# Estimates from a network trained on simulations for known or invented materials (not calculations)

| Formula | Symmetry | Case | Method | Result |
|---|---|---|---|---|
| HfZn₂O₄ | Pbca, No. 61 | - | ML-DFT-r2SCAN | phonon contribution to the Helmholtz free energy (T = 298 K) 28 meV/atom |
| Ni₂YSi₂ | I4/mmm, No. 139 | - | ML-DFT-r2SCAN | elastic tensor component C66 60.6 GPa |
| YNi5Ga7 | Imm2 | neutral Ni vacancy | ML-DFT-r2SCAN | total magnetic moment change ΔM upon vacancy formation 0.002 μB |
| Ca4La3Zn3Ga2 | R-3 | - | ML-DFT-r2SCAN | unscreened free-electron (Drude) plasma energy 2.01 eV |
| ZnEr₂S₄ | Fd-3m, No. 227 | - | ML-DFT-r2SCAN | sub-gap reflectivity R 0.172 |
| In₁₂Zr₇ | P-1, No. 2 | - | ML-DFT-r2SCAN | resistivity–mean free path product along the worst axis 36.6 ×10⁻¹⁶ Ω m² |
| GaMgLa₂ | P4/mmm, No. 123 | - | ML-DFT-r2SCAN | cohesive energy (E_coh) 3.46 eV atom⁻¹ |
| BaSO₄(1 1 0) surface | Pnma, No. 62 | from the bulk band edges | ML-DFT-HSE06 | electron affinity (EA) 0.34 eV |